Machine-learning estimates, not calculations

Crystal & Space group & System & Theory & Remark & Result \\
\hline
alpha-alumina & R$\bar{3}$c, no. 167 & Mn-on-Al substitution adjacent to a Ta-on-Al substitution & ML-predicted hybrid DFT (HSE06) & - & binding energy (positive if they attract) (Mn_Al(-1) + Ta_Al(0) → Mn_Al–Ta_Al(-1)) 0.75 eV \\
monoclinic hafnium oxide & - & Mo-on-Hf substitution adjacent to a Zr-on-Hf substitution & estimated hybrid DFT (HSE06) & shallow levels aren't counted & transition level below conduction band (-1/-3) 0.15 eV \\
4H-silicon carbide & - & Ge-on-Si substitution adjacent to a Se-on-C substitution & ML-hybrid DFT (HSE06) & shallow levels aren't counted & transition level above valence band (+1/0) 2.55 eV \\